ML-r2SCAN predicts that Ru₄TaAlY₂ [R3̄m, rhombohedral] has a K_0 of 175 GPa. ML-r2SCAN+rVV10 with HSE06 band edges gives a film of L12 NbRh₃(110) on tetragonal BaHI(001) (remark: this method failed a lab check) a barrier height Φ_Bn of 1.30 eV. ML-r2SCAN+rVV10 gives a film of cubic GaAs(110) on rhombohedral RbTbS₂(101̄4), fit 2 (remark: this method failed a lab check) an interface separation energy of 0.45 J/m^2. ML-r2SCAN gives the (010) surface of CaZn2In [P2/c] a workfunction of 3.67 eV. ML-r2SCAN+rVV10 predicts that a Nb₂CS₂ contact to single-layer SnSe has a work of adhesion W_adh for rigid separation of 0.43 J/m^2. ML-r2SCAN+rVV10 with HSE06 band edges gives Pt(111)/rutile-structured SnO₂(100) a barrier height Φ_Bn of 0.27 eV. ML-r2SCAN predicts that GaZn₂P₃O₁₁ [P1̄, triclinic] has a predicted electronic band gap of 4.72 eV. ML-r2SCAN+rVV10 with HSE06 band edges gives a Ti₂CCl₂ contact to single-layer BiOBr (remark: this method failed a lab check) a barrier height Φ_Bn of -0.09 eV. ML-r2SCAN predicts that amorphous SiO2/HfO2 with an oxide layer of 75% V and 25% Ge (remark: a learned potential made the glass; this method failed a lab check; the HfO2 is largely crystalline) has a ΔV_th of -0.189 V. ML-r2SCAN+rVV10 gives glassy aluminum scandium silicon oxide (Sc/(Al+Sc+Si) = 0.32, Si/(Al+Sc+Si) = 0.29) (remark: a learned potential made the glass) a Young's modulus of 110 GPa. ML-HSE06 predicts that CrNaTe₂ [R3m, rhombohedral] has a hole mass of 0.69 mₑ. ML-r2SCAN predicts that a (010) slab of RbHPO₃F [P2₁/c, monoclinic] has a surface energy of 0.21 J/m^2. ML-r2SCAN gives a (001) slab of Nb₂Hf₄RbN₉ [P1̄, triclinic] an ionization potential (IP) of 3.25 eV. ML-r2SCAN predicts that the (110) surface of Ti4InN2 [Cmcm] has a surface energy of 1.89 J/m^2. ML-r2SCAN+rVV10 gives a NbC(100) contact to single-layer HfSe₂ a work of adhesion W_adh for rigid separation of 0.84 J/m^2. ML-r2SCAN+D3 gives glassy Ga–As–Te (38 at.% Ga, 12 at.% As and 50 at.% Te) (remark: a learned potential made the glass) a formation energy E_f of -0.23 eV per atom. ML-r2SCAN predicts that a dilute Al impurity in omega-phase titanium has an enthalpy of dissolution of the solute from its elemental form of -0.91 eV. ML-r2SCAN+rVV10 with HSE06 band edges gives substitutional holmium on the yttrium site in CuY₃Te₅ [Pbam, orthorhombic] (in the growth that favours it most) (remark: further charges may be stable) a defect formation energy at mid-gap of 0.08 eV. ML-r2SCAN predicts that RhLaB₄ [Pbam, orthorhombic] has a predicted electronic band gap of 0.00 eV. ML-r2SCAN predicts that the (01-15) surface of Zn2Ti5C3 [R-3m] has a surface energy of 1.99 J/m^2. an ML model of a dielectric-dependent hybrid + spin-orbit coupling gives the junction between PbHf₀.₇₅Sn₀.₂₅O₃ and PbZrO₃, strained to PrScO₃ (001) (remark: this method failed a lab check) a VBM of PbHf₀.₇₅Sn₀.₂₅O₃ relative to PbZrO₃ of -0.12 eV. ML-r2SCAN gives a neutral missing barium atom in barium germanate [Pnma, orthorhombic] (Ba-rich) a ΔE_f of 10.81 eV. ML-r2SCAN predicts that Au₂BaGeS₄ [Pban, orthorhombic] has an electron band mass of 0.43 mₑ. ML-r2SCAN+rVV10 with HSE06 band edges predicts that P6/mmm YSi2(11-20) on R-3c AlF3(01-12) (remark: this method failed a lab check) has a barrier height Φ_Bn of 1.98 eV.